Machine-learning estimates, not calculations

1. Nb5Se4(100) grown on Fe2B(101): ML-predicted r²SCAN+rVV10 work of separation 1.65 J/m²
2. Mo2N(001) grown on PbS(110): ML-predicted r²SCAN+rVV10 (remark: this method failed a lab check: work of separation) work of separation 1.55 J/m²
3. TiTc(100) grown on ZnAl2Se4(100): ML-predicted r²SCAN+rVV10 (remark: this method failed a lab check: work of separation) work of separation 1.59 J/m²
4. Be(10-10) grown on MgTe(10-10): ML-predicted r²SCAN+rVV10 (remark: this method failed a lab check: work of separation) work of separation 0.89 J/m²
5. Na2Se(111) grown on orthorhombic CaSnO3(010): ML-predicted r²SCAN+rVV10 work of separation 1.11 J/m²
6. InF3(01-12) grown on Bi2GeTe4(0001): ML-predicted r²SCAN+rVV10 work of separation 0.28 J/m²
7. P63mc GaN(11-20) on Pnma NaMgF3(101): ML-predicted r²SCAN+rVV10 work of separation 1.52 J/m²
8. Mg(0001) on Sc2Si2O7(110): ML-predicted r²SCAN+rVV10 (remark: this method failed a lab check: a work of adhesion's change between two substrates) work of separation 0.64 J/m²
9. LaZn5(0001) grown on TaSb2(10-1): ML-predicted r²SCAN+rVV10 work of separation 1.72 J/m²
10. Nb5Se4(100) grown on TbZn(110): ML-predicted r²SCAN+rVV10 work of separation 1.55 J/m²
11. ZrGe(110) grown on Nb4AlC3(0001): ML-predicted r²SCAN+rVV10 work of separation 3.37 J/m²
12. ScN(100) grown on LiF(100): ML-predicted r²SCAN+rVV10 work of separation 0.46 J/m²
13. Au(111) grown on ScNi2(110): ML-predicted r²SCAN+rVV10 work of separation 3.43 J/m²
14. Rb2Se3(010) grown on SrSnO3(010): ML-predicted r²SCAN+rVV10 work of separation 0.88 J/m²
15. RuAl(110) grown on ZrSi(010): ML-predicted r²SCAN+rVV10 work of separation 3.85 J/m²
16. Y2BiO2(101) grown on AlAs(110): ML-predicted r²SCAN+rVV10 (remark: this method failed a lab check: work of separation) work of separation 1.05 J/m²
17. β-Co(110) grown on TiS3(001): ML-predicted r²SCAN+rVV10 (remark: this method failed a lab check: work of separation) work of separation 2.28 J/m²
18. Ru(10-11) grown on YN(100): ML-predicted r²SCAN+rVV10 (remark: this method failed a lab check: work of separation) work of separation 2.11 J/m²
19. LiZn(100) grown on YH2(111): ML-predicted r²SCAN+rVV10 work of separation 1.28 J/m²
20. P63/mmc Zr(10-10) on Pca21 PtGeSe(100): ML-predicted r²SCAN+rVV10 (remark: this method failed a lab check: work of separation) work of separation 3.35 J/m²
21. Hf5Ge3(10-10) grown on BaO(100): ML-predicted r²SCAN+rVV10 (remark: this method failed a lab check: work of separation) work of separation 1.78 J/m²
22. CuAu(001) grown on BaSrTi2O6(110) [perovskite (100)]: ML-predicted r²SCAN+rVV10 (remark: this method failed a lab check: work of separation) work of separation 2.19 J/m²
23. Pnma CoB(210) on Fm-3m PtIn2(111): ML-predicted r²SCAN+rVV10 work of separation 2.14 J/m²
24. cubic TaN(100) grown on TaRu(111): ML-predicted r²SCAN+rVV10 work of separation 3.6 J/m²